Estimates for ideal, clean interfaces

cubic YZn(100)/cubic KCl(100); estimated r²SCAN+rVV10 (remark: this method failed a lab check: work of separation); interface separation energy: 0.35 J/m2
Fm-3m ScAs(100) on P63/mmc V2AlC(0001); estimated r²SCAN+rVV10; interface separation energy: 3.04 J/m2
cubic HoHg(100)/orthorhombic Bi2TeO6(010); estimated r²SCAN+rVV10 (remark: this method failed a lab check: work of separation); interface separation energy: 5.3 J/m2
tetragonal Zr3Te(100)/cubic SrTiO3(110); estimated r²SCAN+rVV10 (remark: this method failed a lab check: work of separation); interface separation energy: 2.17 J/m2
monoclinic Nb2Se(100)/orthorhombic Ag2SeO4(011); estimated r²SCAN+rVV10 (remark: this method failed a lab check: work of separation); interface separation energy: 1.8 J/m2
cubic GaN(110)/orthorhombic KAuO2(011); estimated r²SCAN+rVV10; interface separation energy: 1 J/m2
P6/mmm ZrB2(10-11) on P-31m CdAs2O6(10-10); estimated r²SCAN+rVV10 (remark: this method failed a lab check: work of separation); interface separation energy: 3.97 J/m2
cubic Pb(100)/tetragonal TiAl3(101); estimated r²SCAN+rVV10; interface separation energy: 1.81 J/m2
I41/amd YSi2(001) on Fd-3m Si(111); estimated r²SCAN+rVV10 (remark: this method failed a lab check: work of separation); interface separation energy: 1.97 J/m2
hexagonal TaS2(0001)/tetragonal Pt2Si(112); estimated r²SCAN+rVV10; interface separation energy: 1.12 J/m2
cubic Th(100)/TiSi2(001) [Fddd]; estimated r²SCAN+rVV10; interface separation energy: 2.75 J/m2
P63/mmc AuSn(0001) on Pmmn Cu3Al(100); estimated r²SCAN+rVV10; interface separation energy: 2.07 J/m2
cubic SrTiO3(100)/orthorhombic Bi2SiO5(100); estimated r²SCAN+rVV10; interface separation energy: 1.9 J/m2
Y-terminated YB2(0001) (aluminium diboride type) covered by Be(0001); estimated r²SCAN+rVV10 (remark: this method has passed no lab check, and failed one on pairs that react); work of interfacial separation per unit area: 2.78 J/m2
C2/m Hf2Te(001) on P-3m1 HfSe2(0001); estimated r²SCAN+rVV10 (remark: this method failed a lab check: work of separation); interface separation energy: 0.63 J/m2
tetragonal BaMoO4(001)/cubic LiF(100); estimated r²SCAN+rVV10; interface separation energy: 0.46 J/m2
I4/mmm MoSi2(101) on P63/mcm Y5Si3(10-10); estimated r²SCAN+rVV10; interface separation energy: 3.44 J/m2
tetragonal NbP(001)/cubic Rh(100); estimated r²SCAN+rVV10; interface separation energy: 5.17 J/m2
Fm-3m ZrN(100) on I222 Ag2BaSnSe4(001); estimated r²SCAN+rVV10 (remark: this method failed a lab check: work of separation); interface separation energy: 1.17 J/m2
rhombohedral RbHoSe2(0001)/tetragonal MnO2(100); estimated r²SCAN+rVV10; interface separation energy: 0.48 J/m2
SiO2(100) (rutile structure) covered by Al(111); estimated r²SCAN+rVV10 (remark: this method failed a lab check: a work of adhesion's change between two substrates); work of interfacial separation per unit area: 0.33 J/m2
orthorhombic FeAl6(001)/orthorhombic ZrSi2(021); estimated r²SCAN+rVV10; interface separation energy: 2.52 J/m2
tetragonal Gd2BiO2(001)/tetragonal BaHCl(101); estimated r²SCAN+rVV10 (remark: this method failed a lab check: work of separation); interface separation energy: 1.02 J/m2
cubic GaN(110)/orthorhombic CaZrO3(100); estimated r²SCAN+rVV10; interface separation energy: 1.81 J/m2